Estimated by a model fitted to DFT

formula; space group; case; method; remark; result
cubic diamond (carbon); -; substitutional sulfur dopant next to a potassium interstitial defect; estimated DFT-HSE06; -; complex binding energy (neutral defects, positive means attraction) 2.55 eV
zinc-blende aluminium arsenide; -; diffusion of interstitial zinc, q=0; ML-predicted DFT-r2SCAN; -; migration barrier 0.89 eV
baddeleyite-type hafnium(IV) oxide; -; phosphorus on the hafnium site next to a copper interstitial defect; estimated DFT-HSE06; shallow levels aren't counted; (0/2+) defect level below the bottom of the conduction band 2.1 eV
rutile tin(IV) oxide; #136; gallium on the tin site next to an iron interstitial defect; estimated DFT-HSE06; -; complex binding energy (Ga_Sn′ + Fe_i•• ⇌ (Ga_Sn-Fe_i)•, positive means attraction) 1.5 eV